According to ML-r2SCAN+rVV10, Ca5MgTe6 (C2/m) has a vibrational Helmholtz free energy at 1000 K of -466 meV/atom.
According to ML-r2SCAN+rVV10, P2SeSO (R-3m) has a vibrational Helmholtz free energy at 1000 K of -291 meV/atom.
At the ML-r2SCAN level, sodium tungstate (Cmcm) shows a vibrational Helmholtz free energy at 1000 K of -276 meV/atom.
According to ML-r2SCAN, VTi2As4 (Cm) has a vibrational Helmholtz free energy at 1000 K of -346 meV/atom.
At the ML-r2SCAN+rVV10 level, thallium monoselenide (R-3m) shows a vibrational Helmholtz free energy at 1000 K of -589 meV/atom.
According to ML-r2SCAN+U, Fe4Zn3HoO12 (Im-3) has a vibrational Helmholtz free energy at 1000 K of -231 meV/atom.
According to ML-r2SCAN, Mo4Gd3Ca2Sr2BrO20 (P-1) has a vibrational Helmholtz free energy at 1000 K of -257 meV/atom.
According to ML-r2SCAN, SnHf3N (Cmcm) has a vibrational Helmholtz free energy at 1000 K of -373 meV/atom.
According to ML-r2SCAN, LiLa3SiSe7 (P63) has a vibrational Helmholtz free energy at 1000 K of -422 meV/atom.
At the ML-r2SCAN+U level, yttrium chromate(V) (Cmcm) shows a vibrational Helmholtz free energy at 1000 K of -221 meV/atom.
According to ML-r2SCAN+rVV10, sodium tin trichloride (P21/c) has a vibrational Helmholtz free energy at 1000 K of -466 meV/atom.
According to ML-r2SCAN, CrCa26F54 (Immm) has a vibrational Helmholtz free energy at 1000 K of -279 meV/atom.